ML-r²SCAN gives BiSi2O2 (I4/mmm, no. 139) a −ε′/ε″ (633 nm) of 0.5.
ML-r²SCAN predicts that La3CaCo3 (Cmmm, no. 65) has a −ε′/ε″ (633 nm) of 0.1.
ML-r²SCAN gives FePt3Al4 (Im-3m, no. 229) a −ε′/ε″ (633 nm) of 0.3.
ML-r²SCAN gives Ti2Pt3Zn2 (C2/m, no. 12) a −ε′/ε″ (633 nm) of 0.0.
ML-r²SCAN predicts that ScAg7 (Fm-3m, no. 225) has a −ε′/ε″ (633 nm) of 0.8.
ML-r²SCAN predicts that Ce3Mg3Cu10Ag16 (F-43m) has a −ε′/ε″ (633 nm) of 1.1.
ML-r²SCAN predicts that Sr3Pt8Au (R3m, no. 160) has a −ε′/ε″ (633 nm) of 0.3.
ML-r²SCAN gives MgNi5Ga4 (P4/mmm, no. 123) a −ε′/ε″ (633 nm) of 0.2.
ML-r²SCAN gives La8YAl20 (P1, no. 1) a −ε′/ε″ (633 nm) of 0.1.
ML-r²SCAN predicts that Y6Cu5Al (Immm, no. 71) has a −ε′/ε″ (633 nm) of 0.2.
ML-r²SCAN gives In3Se4 (R-3m, no. 166) a −ε′/ε″ (633 nm) of 0.0.
ML-r²SCAN predicts that TiTa3W4 (Immm) has a −ε′/ε″ (633 nm) of 0.1.
ML-r²SCAN predicts that ScZr6Sb8 (Fm-3m) has a −ε′/ε″ (633 nm) of 0.0.
ML-r²SCAN gives InHf2V2N3 (P63/mmc, no. 194) a −ε′/ε″ (633 nm) of 0.1.
ML-r²SCAN gives BaRh2In2 (I4/mmm, no. 139) a −ε′/ε″ (633 nm) of 0.3.
ML-r²SCAN predicts that Hf15Sc9Sn6C14Se6 (Pmmm, no. 47) has a −ε′/ε″ (633 nm) of 0.0.
ML-r²SCAN predicts that LaY2Rh3Ge3 (Amm2) has a −ε′/ε″ (633 nm) of 0.0.
ML-r²SCAN gives Ca3La23Y7Co7Pb3 (Cmcm, no. 63) a −ε′/ε″ (633 nm) of 0.1.
ML-r²SCAN predicts that CuAl2ZnMo (R3, no. 146) has a −ε′/ε″ (633 nm) of 0.0.
ML-r²SCAN predicts that Sr5Pt2Ag (I4/mcm) has a −ε′/ε″ (633 nm) of 0.4.
ML-r²SCAN predicts that Y4TiCuSiTe2 (P-3m1, no. 164) has a −ε′/ε″ (633 nm) of 0.0.
ML-r²SCAN gives Sc20MnFe3Ag8 (I4/mmm) a −ε′/ε″ (633 nm) of 0.1.
ML-r²SCAN gives La5CaAl6 (Immm) a −ε′/ε″ (633 nm) of 0.1.
ML-r²SCAN predicts that LaMnPd2 (R-3m) has a −ε′/ε″ (633 nm) of 0.1.
ML-r²SCAN gives Ta2MoN5 (P321, no. 150) a −ε′/ε″ (633 nm) of 0.0.
ML-r²SCAN gives Mg12Pd6In (Im-3, no. 204) a −ε′/ε″ (633 nm) of 1.2.
ML-r²SCAN gives Al5Rh5Au8O4 (I-4m2, no. 119) a −ε′/ε″ (633 nm) of 0.1.
ML-r²SCAN gives Sn5Te2Pd35Pt14W8 (P3m1) a −ε′/ε″ (633 nm) of 0.1.
ML-r²SCAN predicts that YDyZn2 (Fm-3m, no. 225) has a −ε′/ε″ (633 nm) of 0.0.
ML-r²SCAN gives Ca2LaAg9 (R-3m, no. 166) a −ε′/ε″ (633 nm) of 1.8.
ML-r²SCAN predicts that Ca3Pd4Zn4 (Immm, no. 71) has a −ε′/ε″ (633 nm) of 0.9.
ML-r²SCAN predicts that Ge2Pt4Al3 (Cmce, no. 64) has a −ε′/ε″ (633 nm) of 0.3.